CsS2IO8 in C2/m / ML-DFT-r2SCAN / estimated bandgap energy 3.00 eV
K3LiWO5 in P2, absolute temperature 300 K / ML-DFT-r2SCAN / isotope-pure lattice thermal conductivity (LTC) 1.18 W m-1 K-1
tetragonal ZrH2 (101)/rhombohedral Sb2Te3 (0001) / ML-r2SCAN+rVV10 with HSE06 band edges (remark: this method failed a lab check) / Ec − EF at the interface -0.33 eV
film of cubic SnF3 (111) on orthorhombic SrCaSi (001) / ML-r2SCAN+rVV10 with HSE06 band edges / VBO (SnF3 relative to SrCaSi) -3.14 eV